Estimates, from a fitted model

# ML-estimated volume per atom [Å³]; ML-estimated bulk modulus B [GPa]
K3CoO3: 18.92 37.9
SmAgS2: 22.3 65
Ni2SnO4: 10.77 189
SrFe2PN: 14.78 101
BaMn2Ga1.98Si0.02: 22.8 48.3
Nd2ScRhO6: 12.50 175
K2RuH4NO3Br5: 20.3 13.6
Ag3NbHO2F7: 13.89 33.4